{"compound": "KSbO3–AgNbO3 heterointerface grown on SrTiO3(001)", "method": "an ML model of a dielectric-dependent hybrid + SOC", "remark": "this method failed a lab check", "valence band offset Ev(first layer) − Ev(second layer) [eV]": -1.25}
{"compound": "YGaO3–KNbO3 heterointerface grown on SrTiO3(001)", "method": "an ML model of a dielectric-dependent hybrid + SOC", "remark": "this method failed a lab check", "valence band offset Ev(first layer) − Ev(second layer) [eV]": -0.19}
{"compound": "LaAl0.5Y0.5O3–Ba0.5Pb0.5TiO3 heterointerface grown on SrTiO3(001)", "method": "an ML model of a dielectric-dependent hybrid + SOC", "remark": "this method failed a lab check", "valence band offset Ev(first layer) − Ev(second layer) [eV]": -1.08}
{"compound": "LaAl0.5Lu0.5O3–PbSnO3 heterointerface grown on Ba0.5Sr0.5TiO3(001)", "method": "an ML model of a dielectric-dependent hybrid + SOC", "remark": "this method failed a lab check", "valence band offset Ev(first layer) − Ev(second layer) [eV]": -0.32}
{"compound": "K0.5Ag0.5TaO3–AgNbO3 heterointerface grown on La0.5Y0.5ScO3(001)", "method": "an ML model of a dielectric-dependent hybrid + SOC", "remark": "this method failed a lab check", "valence band offset Ev(first layer) − Ev(second layer) [eV]": -0.61}
{"compound": "PbTiO3/SrHf0.5Ti0.5O3 on BaSn0.5Ge0.5O3(001)", "method": "an ML model of a dielectric-dependent hybrid + SOC", "remark": "this method failed a lab check", "valence band offset Ev(first layer) − Ev(second layer) [eV]": 1.29}
{"compound": "K0.5Na0.5SbO3–BiAlO3 heterointerface grown on PrScO3(001)", "method": "an ML model of a dielectric-dependent hybrid + SOC", "remark": "this method failed a lab check", "valence band offset Ev(first layer) − Ev(second layer) [eV]": -0.93}
{"compound": "SrGeO3/K0.5Na0.5Ta0.75Nb0.25O3 on Ba0.5Ca0.5Hf0.5Ti0.5O3(001)", "method": "an ML model of a dielectric-dependent hybrid + SOC", "remark": "this method failed a lab check", "valence band offset Ev(first layer) − Ev(second layer) [eV]": 0.29}
{"compound": "BaSnO3–BaHf0.75Ti0.25O3 heterointerface grown on SrTiO3(001)", "method": "an ML model of a dielectric-dependent hybrid + SOC", "remark": "this method failed a lab check", "valence band offset Ev(first layer) − Ev(second layer) [eV]": -0.41}
{"compound": "CaTi0.75Ge0.25O3–NaTaO3 heterointerface grown on Sr0.5Pb0.5SnO3(001)", "method": "an ML model of a dielectric-dependent hybrid + SOC", "remark": "this method failed a lab check", "valence band offset Ev(first layer) − Ev(second layer) [eV]": 0.16}
{"compound": "β-Al0.25In0.5Ga1.25O3–β-Al0.75In0.5Ga0.75O3 heterointerface grown on β-Al1.25Ga0.75O3(001)", "method": "an ML model of a dielectric-dependent hybrid + SOC", "remark": "this method failed a lab check", "valence band offset Ev(first layer) − Ev(second layer) [eV]": 0.08}
{"compound": "PbZrO3–AgTa0.5Sb0.5O3 heterointerface grown on SrZrO3(001)", "method": "an ML model of a dielectric-dependent hybrid + SOC", "remark": "this method failed a lab check", "valence band offset Ev(first layer) − Ev(second layer) [eV]": 0.51}
{"compound": "β-Al0.75In0.5Ga0.75O3/β-Al1.25In0.5Ga0.25O3 on β-Al1.5In0.5O3(001)", "method": "an ML model of a dielectric-dependent hybrid + SOC", "remark": "this method failed a lab check", "valence band offset Ev(first layer) − Ev(second layer) [eV]": 0.22}
{"compound": "β-Al0.5In0.5GaO3–β-(In0.125Ga0.875)2O3 heterointerface grown on β-Al0.5In0.25Ga1.25O3(010)", "method": "an ML model of a dielectric-dependent hybrid + SOC", "remark": "this method failed a lab check", "valence band offset Ev(first layer) − Ev(second layer) [eV]": 0.24}
{"compound": "KTa0.5Sb0.5O3/BiScO3 on SrTiO3(001)", "method": "an ML model of a dielectric-dependent hybrid + SOC", "remark": "this method failed a lab check", "valence band offset Ev(first layer) − Ev(second layer) [eV]": -1.52}
{"compound": "NaSbO3–K0.5Na0.5NbO3 heterointerface grown on SrTiO3(001)", "method": "an ML model of a dielectric-dependent hybrid + SOC", "remark": "this method failed a lab check", "valence band offset Ev(first layer) − Ev(second layer) [eV]": -0.77}